# Properties predicted by machine learning for materials that may not exist

When Ta2C/Ga2AsP(110) is calculated with ML-r²SCAN, the energy per unit interface area is 1.18 J/m2.

We ran ML-r2SCAN+rVV10 with HSE06 band edges on Ca(111) on top of quartz-structured SiO2(0001) and found that its electron Schottky barrier is 1.01 eV.

When C2H9AsN4O4S (C2) is calculated with ML-HSE, the estimated energy gap is 4.87 eV.

When In0.3125Al0.6875As/Al0.875Ga0.125N on Al0.1875Ga0.8125N(10−10) is calculated with ML-HSE06 + spin-orbit coupling (remark: this method failed a lab check), the valence-band offset (In0.3125Al0.6875As minus Al0.875Ga0.125N) is 1.56 eV.

When a-SiO2-K2O-Al2O3-B2O3 (25.3 mol% K2O, 7.5 mol% Al2O3 and 4.1 mol% B2O3, balance SiO2) is calculated with ML-r2SCAN+rVV10 (remark: a learned potential made the glass), the modulus of elasticity in tension is 37.0 GPa.

When LiMnInBr4 (P21/m) is calculated with ML-HSE, the estimated energy gap is 3.85 eV.

We ran ML-r2SCAN+D3 on a-As28S60Te12 (remark: a learned potential made the glass) and found that its formation energy E_f is 0.00 eV/atom.

When Cu(001) on KMgF3(110) (cubic perovskite structure) is calculated with ML-r2SCAN+rVV10 with HSE06 band edges, the electron Schottky barrier is 3.31 eV.

When Nb on Ti's site in Lu2Ti4O11 (C2/c) is calculated with ML-HSE (remark: further charges may be stable), the charge-state transition level (1−/0) referenced to the VBM is 4.60 eV.

We ran ML-r²SCAN on amorphous Si76Ti15La9 oxide (remark: a learned potential made the glass) and found that its formation energy E_f is -3.02 eV/atom.

We ran ML-r²SCAN on Cr2RhPt6 (Fmmm) and found that its plasma frequency is 4.17 eV.

When La6Zr6C5Se10 (R-3m) is calculated with ML-r2SCAN+rVV10, the shear modulus G is 48.9 GPa.